Throughout this document, values are a machine-learned model's estimates of what the named functional would produce, not calculations or measurements. Some random noise has been added.

The ML-r²SCAN data give the best-site segregation energy (interface minus semiconductor interior) for the WNi4 (relaxed from COD 1523560)/Si(110) heterointerface hosting phosphorus on a host lattice site (remark: an idealized interface) as -1.0 eV.
Property: bulk-to-interface transfer energy (dopant energy at the best interface site minus that in the semiconductor); system: the fluorine interstitial at the plane of contact between V3Ge and Si(110) (remark: an idealized interface); ML-r²SCAN value: -1.5 eV.
ML-r²SCAN predicts the dopant segregation energy (positive if the dopant prefers the semiconductor interior to every interface site) for one ruthenium atom in an interstitial position at the interface of Ge(001) with an overlayer of NiAs2 (remark: an idealized interface) to be -2.8 eV.
We report the ML-r²SCAN best-site segregation energy (interface minus semiconductor interior) for iron at an interstitial site placed at the NiSi2 (fluorite type)-on-Si(110) interface (remark: an idealized interface) as about -1.7 eV.
This section concerns the ZrIr2 (relaxed from COD 1522490)/Si(001) interface with substitutional germanium on the Si site (remark: an idealized interface), whose segregation energy (dopant energy at the best interface site minus that inside the semiconductor) in ML-r²SCAN is 0.1 eV.
For a single chlorine interstitial located at the Ge(110)/TaC boundary (remark: an idealized interface), we find the ML-r²SCAN interfacial segregation energy (energy at the preferred interface site, taking the semiconductor interior as zero) to be -2.1 eV.
For an interstitial vanadium atom sitting between the C49-TiSi2 film and the SiGe(110) surface (remark: an idealized interface), we find the ML-r²SCAN segregation energy to be -2.51 eV.
Estimated solute segregation energy (energy with the dopant at its preferred interface site less that with it in the semiconductor) for antimony on the Si sublattice at an interface site in the CuAl/SiGe(110) stack (remark: an idealized interface) (ML-r²SCAN): about -1.22 eV.
As for the Lu2O3/Ge(001) heterointerface hosting a single chromium interstitial (remark: an idealized interface; a learned potential made the glass), the segregation energy (minimum dopant energy over interface sites minus its energy within the semiconductor) with ML-r²SCAN comes out at -1.3 eV.
ML-r²SCAN predicts the best-site segregation energy (interface minus semiconductor interior) for oxygen at an interstitial site where Pt3Pb (relaxed from COD 1523554) meets Si(001) (remark: an idealized interface) to be -0.25 eV.
The best-site segregation energy (interface minus semiconductor interior) that ML-r²SCAN assigns to a single nitrogen interstitial at the interface of Mo3Ge (A15) on Si(110) (remark: an idealized interface) is -2.12 eV.
